According to ML-DFT-r2SCAN, an Er₅Si₃ contact on Si(110), with interfacial Ge has a specific interface energy γi of 0.45 J m⁻².
At the ML-DFT-r2SCAN level, hexagonal SbIr₄Ca (P6̄m2, #187) shows a predicted band gap of 0.00 eV.
According to ML-DFT-r2SCAN, triclinic barium sodium thallium bromide (Ba₄NaTl₃Br₁₂) (P1, #1) has a predicted band gap of 4.08 eV.
According to ML-r2SCAN+rVV10, C2/m Ni3Sn4(20-1) on F-43m BeS(110) (remark: this method failed a lab check) has a separation work of 0.57 J m⁻².